Compound  Symmetry  Functional  States at Fermi level [per eV per atom]
Ti$_{5}$Sn$_{3}$Si  P6$_{3}$/mcm  ML-r²SCAN  0.62
Mg2Ac  R-3m  ML-r²SCAN  0.84
ordered Sr$_{1.5}$Ca$_{1.5}$Au$_{4}$  R$\bar{3}$  ML-r²SCAN  0.397
VB$_{24}$Mo$_{16}$W$_{3}$  P1  ML-r²SCAN  0.355
Sr$_{2}$MgPt$_{3}$Cd$_{4}$  P$\bar{4}$m2  ML-r²SCAN  0.387
La2Ba  Immm  ML-r²SCAN  1.32
Zr2NbCu2Zn2  R-3m  ML-r²SCAN  0.62
Ni3Zn3In2  Pmmm  ML-r²SCAN  0.400